These notes report only estimates from a machine-learned model of what the named methods would give, not calculations or measurements. Some random noise has been added.

Q: What is the ML-predicted HSE06 binding energy E_b (neutral pair from neutral constituents, isolated defects minus complex) for the complex formed by a P dopant on an O site and a P dopant on an O site in wurtzite BeO (P63mc)? A: 2.9 eV.
The table lists the ML-predicted HSE06 E_bind for neutral defects (energy released on pairing) for calcium substituting for strontium adjacent to an interstitial zinc atom in tetragonal strontium titanium trioxide as 1.21 eV.
When W_i-Cr_Hf in m-HfO2 is treated with ML-predicted HSE06, the E_bind for neutral defects (positive means attraction) is 6.61 eV.
Our ML-predicted HSE06 estimate of the binding energy of the complex (positive if bound) for neutral defects for Zr at the Ga position adjacent to a missing Zn atom (Zr_{Ga}–V_{Zn}) in ZnGaInO₄ (P2/m, ordered alloy phase) is 3.2 eV.
[ML-predicted HSE06] The pairing energy for neutral pair from neutral constituents (positive if bound) for the Br_{O}-Ni_{Hf} complex in hafnon (HfSiO₄) is 6.3 eV.
Going by ML-predicted HSE06, the pairing energy (> 0 is attractive) for neutral pair from neutral constituents for the hafnium-manganese pair (Hf_Ge–Mn_Ge) in α-quartz GeO₂ should be about 0.74 eV.
ML-predicted HSE06 puts the binding energy (energy released when two neutral defects form a neutral pair) for a single N adatom and one O atom adsorbed on the sheet side by side in 1L-MoSe2 at 1.7 eV.
Estimated binding energy E_b (neutral pair from neutral constituents, positive means attraction) for the Nb_i-Zn_W associate in 2H-S2W (ML-predicted HSE06): 2.1 eV.
When a complex of a Li-on-Ga substitution and a P-on-As substitution (Li<sub>Ga</sub>–P<sub>As</sub>) in GaAs is treated with ML-predicted HSE06, the binding energy (positive if they attract) (between neutral defects) is 0.07 eV.
